Y3Al10CoPt2 [P-43m], (100) surface | ML-DFT-r2SCAN | surface energy 1.50 J m-2
In0.375Ga0.625P/Si0.125Ge0.875 on GaAs0.75P0.25(110) | ML-HSE06 with spin–orbit coupling (remark: this method failed a lab check) | valence-band edge of the first layer above that of the second layer -0.95 eV
PdAlBe4 [P-3m1] | ML-DFT-r2SCAN | formation energy from the elements -0.26 eV atom⁻¹
crystalline Pd3Zr on amorphous ZrO2 | ML-DFT-r2SCAN (remark: a learned potential made the glass) | ideal work of separation with unrelaxed surfaces 3.08 J m-2
NaSbO3/SrHf0.25Ti0.75O3 heterojunction (substrate: PbSnO3(001)) | an ML model of a dielectric-dependent hybrid with spin–orbit coupling (remark: this method failed a lab check) | valence-band edge of the first layer above that of the second layer -0.53 eV
CaAlP [P6/mmm] | ML-r2SCAN+rVV10 | formation energy from the elements -0.92 eV atom⁻¹
ScHCl [R-3m] | ML-DFT-r2SCAN | resistivity ρ at 300 K 97 uOhm cm
SrIn2SiO6 [P1] | ML-DFT-r2SCAN | effective mass (holes) 4.7 m₀
a-Sr25.7B19.4O54.9 | ML-r2SCAN+rVV10 (remark: a learned potential made the glass) | formation energy per atom -3.01 eV atom⁻¹
Ba3PN [Cm] | ML-DFT-r2SCAN | shear elastic modulus 13.6 GPa
AgZn2TlS4 [Pmn21] | ML-DFT-r2SCAN | ion-clamped dielectric constant (r²SCAN) 6.89
BaTc2TiSi2O10 [P21/m] | ML-r2SCAN+U | effective mass (holes) 6.6 m₀
Ti5S4 [P21/c], (001) face | ML-DFT-r2SCAN | vacuum work function 3.58 eV
V4CoCu35S24 [Immm] | ML-DFT-r2SCAN | estimated electronic band gap 0.03 eV
a-Si32.2Ta5.2O32.5N30 | ML-r2SCAN+rVV10 (remark: a learned potential made the glass) | Young modulus 148 GPa
BeNbO3 [Pm-3m], neutral beryllium vacancy (V_Be), Be-rich regime | ML-DFT-r2SCAN | energy of formation 0.05 eV
AlGaAs2 (001) covered by AuSn | ML-DFT-r2SCAN | areal energy density of the interface 0.70 J m-2
ZnGaPS [R3m] | ML-HSE06 with spin-orbit coupling where it matters, over all directions | effective mass of electrons 0.32 m₀
Os2TiGe [Fm-3m] | ML-DFT-r2SCAN | B0 281 GPa
monolayer GeS on Co(0001) | ML-r2SCAN+rVV10 | work of separation without relaxation 2.47 J m-2
ZrPt4Zn3 [R-3m] | ML-DFT-r2SCAN | B0 187 GPa
Ho3Sc2Sb3Te12 [Pnma] | ML-r2SCAN+rVV10 | effective mass (holes) 0.67 m₀
AlGaAs2 (001) covered by Ta2C | ML-r2SCAN with HSE06 band edges (remark: this method failed a lab check) | n-type Schottky barrier 0.75 eV
Ca2Ni2GeP [Cmc21], (100) face | ML-DFT-r2SCAN | vacuum work function 1.98 eV
Mn(NH3)2I2 [C2/m] | ML-r2SCAN+U+rVV10 | effective mass of electrons 0.93 m₀
Ba2NiHfO6 [P63/mmc] | ML-DFT-r2SCAN | formation energy from the elements -2.72 eV atom⁻¹
LaYIn6 [P4/mmm], neutral lanthanum vacancy (V_La), La-rich regime | ML-DFT-r2SCAN | energy of formation 2.80 eV
InP/Al0.5Ga0.5As0.5Sb0.5 heterojunction (substrate: InP(001)) | ML-HSE06 with spin–orbit coupling (remark: this method failed a lab check) | conduction-band edge of the second layer above that of the first layer 0.68 eV
β-Al0.5In0.25Ga1.25O3/β-(Al0.625Ga0.375)2O3 heterojunction (substrate: β-AlGaO3(−201)) | an ML model of a dielectric-dependent hybrid with spin–orbit coupling (remark: this method failed a lab check) | valence-band edge of the first layer above that of the second layer 0.53 eV
AgYO2 [R-3m], (11-20) surface, from the bulk band edges | ML-DFT-r2SCAN | E_vac − E_VBM 4.64 eV
Ac6Er2Ga6Te3S4 [Amm2] | ML-DFT-r2SCAN | formation energy from the elements -1.55 eV atom⁻¹
W (110)/C (0001) (graphite structure) stack | ML-r2SCAN+rVV10 (remark: this method failed a lab check) | separation work 0.83 J m-2